| formula | space group | case | functional | ionization potential [eV] |
|---|---|---|---|---|
| tetragonal LaNaSi2N4(100) slab | I-4, no. 82 | - | ML-DFT-r2SCAN | 4.5 |
| Cd3(InO3)2 | Pnnm | (101) surface | ML-DFT-r2SCAN | 5.6 |
| orthorhombic SnAlAsO4(121) slab | Pnma, no. 62 | - | ML-r2SCAN+rVV10 | 5.6 |
| cubic BaS3 (barium trisulfide) | Im-3m, no. 229 | (411) facet | ML-r2SCAN+rVV10 | 4.6 |
| Li10La3Zn4GaV2As10 | C222 | (051) surface | ML-DFT-r2SCAN | 3.4 |
| tetragonal VAl2CuN4(101) slab | I-42m, no. 121 | - | ML-DFT-r2SCAN | 4.9 |
| orthorhombic BiCsO2(100) slab | Pbcm, no. 57 | - | ML-r2SCAN+rVV10 | 4.5 |
| triclinic GaMn2Na5F12(112) slab | P-1, no. 2 | - | ML-DFT-r2SCAN | 4.5 |
| tetragonal AlKS2(213) slab | I4/mcm, no. 140 | - | ML-r2SCAN+rVV10 | 5.3 |
| tetragonal NiTi2O4(105) slab | I41/amd, no. 141 | - | ML-DFT-r2SCAN | 3.9 |
| rock salt cupric oxide(110) slab | - | - | ML-r2SCAN+U | 5.6 |
| triclinic RbAuS2O8(111) slab | P-1, no. 2 | - | ML-DFT-r2SCAN | 7.8 |